Estimated by a model fitted to DFT

estimated r2SCAN+rVV10 run on Fm-3m HoS(100) on P63/mmc TiSe(10-10) finished: ideal work of separation (W_sep) = 0.8 J/m2
estimated r2SCAN+rVV10 run on trigonal GaPO4(0001)/orthorhombic SnWO4(010) interface finished: ideal work of separation (W_sep) = 0.6 J/m2
estimated r2SCAN+rVV10 run on cubic TmIn3(100)/cubic NdPt2(110) interface finished: ideal work of separation (W_sep) = 2.9 J/m2
estimated r2SCAN+rVV10 run on tetragonal WB(001)/cubic BaTe(100) interface (remark: this method failed a lab check: work of separation) finished: ideal work of separation (W_sep) = 0.9 J/m2
estimated r2SCAN+rVV10 run on Co(0001) on NbSi2(11−21) (C40 structure) (remark: this method has passed no lab check, and failed one on pairs that react) finished: separation work = 4.1 J/m2
estimated r2SCAN+rVV10 run on cubic V(100)/cubic ZrC(100) interface finished: ideal work of separation (W_sep) = 3.5 J/m2
estimated r2SCAN+rVV10 run on Ca(111) on Pb-ended PbTiO3(100) (tetragonal perovskite structure) (remark: this method failed a lab check: a work of adhesion's change between two substrates) finished: separation work = 1 J/m2
estimated r2SCAN+rVV10 run on W(111) [Im-3m]/cubic Ac(111) interface finished: ideal work of separation (W_sep) = 3.2 J/m2
estimated r2SCAN+rVV10 run on MoC(10−10) with a Ca(111) overlayer (remark: this method has passed no lab check, and failed one on pairs that react) finished: separation work = 3 J/m2
estimated r2SCAN+rVV10 run on tetragonal InBi(001)/cubic SrTl(111) interface finished: ideal work of separation (W_sep) = 1.2 J/m2
estimated r2SCAN+rVV10 run on cubic AcH2(110)/cubic ZnGa2O4(110) interface (remark: this method failed a lab check: work of separation) finished: ideal work of separation (W_sep) = 2.8 J/m2
estimated r2SCAN+rVV10 run on orthorhombic YGe3(010)/tetragonal V8N(100) interface finished: ideal work of separation (W_sep) = 4.4 J/m2
estimated r2SCAN+rVV10 run on hexagonal Ti5Si3(10-10)/cubic Rb2TeCl6(110) interface (remark: this method failed a lab check: work of separation) finished: ideal work of separation (W_sep) = 2.5 J/m2
estimated r2SCAN+rVV10 run on KMgF3(110) with an Al(111) overlayer (remark: this method failed a lab check: a work of adhesion's change between two substrates) finished: separation work = 0.5 J/m2
estimated r2SCAN+rVV10 run on cubic YP(100)/cubic YPt3(110) interface finished: ideal work of separation (W_sep) = 3.2 J/m2
estimated r2SCAN+rVV10 run on hexagonal SrAgP(0001)/rhombohedral KLaS2(0001) interface finished: ideal work of separation (W_sep) = 1.6 J/m2